Machine-learning estimates, not calculations

At the ML-r2SCAN+rVV10 level, Os(0001) on Ta-ended TaN(0001) (ε-TaN structure) (remark: this method has passed no lab check, and failed one on pairs that react) shows an interfacial work of separation of 6.6 J/m². According to ML-r2SCAN+rVV10, Pt3Sn(111) on Si2N2O(110) (sinoite structure) (remark: this method failed its lab check) has an interfacial work of separation of 1.9 J/m². At the ML-r2SCAN+rVV10 level, a PdHg(110)/PtSn(10-10) stack shows an interfacial work of separation of 1.7 J/m². At the ML-r2SCAN+rVV10 level, an Ag3Sn(021)/Ti3Al(10-10) stack shows an interfacial work of separation of 3.1 J/m². At the ML-r2SCAN+rVV10 level, Fm-3m Co2MnGa(100) on Pm-3m HfIr3(111) shows an interfacial work of separation of 5.4 J/m². According to ML-r2SCAN+rVV10, Pm-3m MgAg(110) on R-3m Bi(0001) has an interfacial work of separation of 0.8 J/m². At the ML-r2SCAN+rVV10 level, a Cr(110)/MgAu(110) stack shows an interfacial work of separation of 3.1 J/m². At the ML-r2SCAN+rVV10 level, a Nb5Te4(110)/TaN(10-10) [P-6m2] stack shows an interfacial work of separation of 0.8 J/m². At the ML-r2SCAN+rVV10 level, F-43m GaAs(100) on P-4m2 Ga2AsP(001) [zincblende (100)] shows an interfacial work of separation of 2.8 J/m². At the ML-r2SCAN+rVV10 level, a CoPt(100)/Ti2N(210) stack shows an interfacial work of separation of 4.6 J/m². According to ML-r2SCAN+rVV10, Pbcn FeAl3Si2(100) on Im-3m Mo(110) has an interfacial work of separation of 3.8 J/m². At the ML-r2SCAN+rVV10 level, P63/mmc AuSn(10-10) on P63/mmc Os(0001) shows an interfacial work of separation of 2.9 J/m². According to ML-r2SCAN+rVV10, a CuAl2(101)/NbAu2(10-10) stack has an interfacial work of separation of 3.7 J/m². According to ML-r2SCAN+rVV10, Immm V3B4(001) on Pm-3m PrB6(111) has an interfacial work of separation of 3.2 J/m². At the ML-r2SCAN+rVV10 level, a ZrGe(001)/Ru5Si3(110) stack shows an interfacial work of separation of 3.6 J/m². According to ML-r2SCAN+rVV10, P21/c TaON(100) on R-3 ZnPdF6(01-12) has an interfacial work of separation of 1.4 J/m². According to ML-r2SCAN+rVV10, Pm-3m ThRh3(110) on I-42d CuGaS2(101) (remark: this method failed a lab check: work of separation) has an interfacial work of separation of 2.3 J/m². According to ML-r2SCAN+rVV10, CuAu(101) on InTaO4(−111) (wolframite structure) (remark: this method failed a lab check: a work of adhesion's change between two substrates) has an interfacial work of separation of 1 J/m². At the ML-r2SCAN+rVV10 level, Cmcm ScGe(001) on P4/nmm NdOCl(001) (remark: this method failed a lab check: work of separation) shows an interfacial work of separation of 0.5 J/m². According to ML-r2SCAN+rVV10, R-3m RbSmSe2(0001) on P3121 Te(10-10) has an interfacial work of separation of 0.3 J/m². According to ML-r2SCAN+rVV10, a Fe(100)/SrMg2As2(10-11) stack (remark: this method failed a lab check: work of separation) has an interfacial work of separation of 1.3 J/m². At the ML-r2SCAN+rVV10 level, Ce(111) bonded to Nb2C(01−12) (anti-CdI2 structure) (remark: this method has passed no lab check, and failed one on pairs that react) shows an interfacial work of separation of 2.9 J/m². According to ML-r2SCAN+rVV10, P6/mmm LaGa2(0001) on Pm-3m TbMg(110) has an interfacial work of separation of 2 J/m². At the ML-r2SCAN+rVV10 level, Pnma CoB(001) on P63/mmc C(0001) shows an interfacial work of separation of 0.5 J/m².